compound; symmetry; case; functional; result
GaSnNbO6; P42nm, no. 102; -; ML-LDA; estimated bandgap 1.9 eV
RuSiTe; P21/c, no. 14; (001) slab; ML-r²SCAN+rVV10; surface energy 1.3 J/m2